Compound; Space group; Case; Theory; Remark; Result
50Al2O3–22.4K2O–27.6SrO glass (mol%); -; -; ML-r2SCAN+rVV10; a learned potential made the glass; energy of formation -3.02 eV atom⁻¹
Re(0001) contact to 1L-MoS2; -; -; ML-r2SCAN+rVV10 with HSE06 band edges; this method failed a lab check; φBn 0.60 eV
Sn2Ni2GeTe6Se; P-3m1; neutral germanium vacancy, Ge-rich; ML-r2SCAN; -; E_f 0.79 eV
Mo(110) on BaO-ended BaZrO3(001) (cubic perovskite structure); -; -; ML-r2SCAN+rVV10 with HSE06 band edges; -; φBn 1.01 eV
65.4HfO2–30.7Al2O3–3.9SrO glass (mol%); -; -; ML-r2SCAN+rVV10; a learned potential made the glass; elastic modulus (E) 150 GPa
(10-14) ZnNi3Mg2 surface; R-3m; -; ML-r2SCAN; -; E_vac − EF 3.99 eV
Ge3Ga7O3; P21; (101) surface; ML-r2SCAN+rVV10; -; surface energy γ 0.82 J m⁻²
tetragonal ZrO2(100)/LaSF(001); -; -; ML-r2SCAN+rVV10 with HSE06 band edges; -; barrier height for holes going from the film to the substrate -0.80 eV
AgCuNa4P2; C2/m; interstitial sodium (Na_i) diffusion, ion charge: 3, path: the easiest; ML-r2SCAN on a learned potential's paths; -; diffusion barrier 0.19 eV
LiCs2AsO3; P21/m; -; ML-r2SCAN; -; bulk elastic modulus 25.3 GPa
tantalum monoxide (TaO); C2/m; -; ML-r2SCAN+U; -; plasma frequency 3.58 eV
AlCl3·6H2O; R-3c; -; ML-HSE06; -; estimated bandgap 6.79 eV
38.9Sc2O3–61.1TiO2 glass (mol%); -; -; ML-r2SCAN+rVV10; a learned potential made the glass; elastic modulus (E) 132 GPa
94HfO2–6PbO glass (mol%); -; -; ML-r2SCAN with HSE06's shift; "a learned potential made the glass; this method failed a lab check"; estimated optical gap E_opt from Tauc extrapolation 4.86 eV
Sn(101) contact to 1L-arsenene; -; -; ML-r2SCAN+rVV10; -; unrelaxed work of separation W_sep 0.39 J m⁻²
(102) CuLaOBr surface; P4/nmm; -; ML-r2SCAN+rVV10; -; ionisation energy 3.13 eV